Neural-network predictions for known or invented materials.

Task: estimate the ML-HSE06+SOC result for In0.875Ga0.125As0.625P0.375/ZnTe on InP(001) (remark: this method failed a lab check).
Answer: conduction band offset (ZnTe relative to In0.875Ga0.125As0.625P0.375) 1.37 eV